Predictions of a model fitted to DFT for possibly hypothetical materials (not first-principles results):

Calculations on Si vacancy in SiO2 (Pbcn) with ML-r2SCAN with HSE06 band edges (remark: further charges may be stable) yield a transition level ε(1+/0) measured from the VBM of 1.43 eV.

Calculations on amorphous Al64As26Sc10 oxide with ML-DFT (r2SCAN) (remark: a learned potential made the glass) yield an estimated band gap Eg including band-tail states of 3.82 eV.

Calculations on amorphous Sb34Se53S13 with ML-r2SCAN+rVV10 (remark: a learned potential made the glass) yield a mass density of 4.93 g/cm³.

Calculations on the (100) surface of HfZr3C4 (Pm-3m) with ML-DFT (r2SCAN) yield a work function φ of 4.06 eV.

With ML-DFT (r2SCAN), we obtain for CdTeO3 (Pbca) a high-frequency dielectric constant of 4.08.

Calculations on UTiTa2O10 (P-1) with ML-DFT (r2SCAN) yield an isotropic average of the lattice thermal conductivity tensor at 300 K without isotopic disorder (phonon Boltzmann equation, r2SCAN meta-GGA) of 3.7 W/(m K).

With ML-r2SCAN+rVV10 with HSE06 band edges, we obtain for P on S's site in NbS3 (P21/c) (remark: further charges may be stable) a transition level ε(1+/0) measured from the VBM of 0.47 eV.

Calculations on amorphous W32Sb32Te36 with ML-r2SCAN+rVV10 (remark: a learned potential made the glass) yield a formation energy of 0.12 eV per atom.